Estimates for ideal, clean interfaces

Calculations on Fm-3m HfO2(111) on Pnma TcP3(100) with surrogate r2SCAN+rVV10 yield a work of separation per unit area of 0.91 J m⁻².
With surrogate r2SCAN+rVV10, we obtain for a film of rhombohedral AlF3(10-14) on cubic K2Se(110) a work of separation per unit area of 0.65 J m⁻².